Rough figures, taken from calculations and perturbed at random

formula  symmetry  case  functional  remark  result
wurtzite AlN  -  Sc on Al's site next to interstitial N  approximate HSE06  -  transition level above valence band (+2/+1) 0.35 eV
monoclinic HfO2  -  strontium atom occupying a hafnium site paired with a Zr_Hf substitution  approximate HSE06  the host may rearrange around Sr_Hf–Zr_Hf(+1)  ε(+1/0) − E_V 0.94 eV
monoclinic ZrO2  P21/c  H_i defect paired with a vacancy on the O sublattice at nearest-neighbour distance  approximate HSE06  the atom fills the vacancy  +3/+1 charge-state transition energy above the VBM 2.74 eV
cubic BN  -  O atom occupying a N site next to a V_B vacancy  approximate HSE06  -  thermodynamic +1/0 level above the valence band 0.79 eV